Values estimated by a neural network for materials that may not exist (not first-principles results).

Calculations on Ta20.4Si6.7Al3.4O69.5 glass with ML-r2SCAN+rVV10 (remark: a learned potential made the glass) yield a per-atom formation energy of -3.02 eV/atom.
With ML-r2SCAN+rVV10, we obtain for amorphous Ge19Ag14Lu39Se28 (remark: a learned potential made the glass) a per-atom formation energy of -1.01 eV/atom.